Estimates, from a fitted model

ML-estimated melting temperature [K]
MgOs: 1800
Sc4SiC4: 2200
Sr0.77Ca0.23F2: 1600
hexagonal KGa9Fe2 (P6/mmm, hexagonal): 930
K0.23Cs0.77Cl: 890
BaYbSi4N7: 2400
Ba2Sn: 1300
BaCdGeS4: 1300